Estimated by a model fitted to DFT

1. RbErS2(0001) (R-3m) on top of CaI2(0001) (P-3m1): ML-predicted r2SCAN+rVV10 work of separation 0.16 J/m2
2. TiIr3(111) (Pm-3m) on top of PtTe(0001) (R-3m): ML-predicted r2SCAN+rVV10 work of separation 2.05 J/m2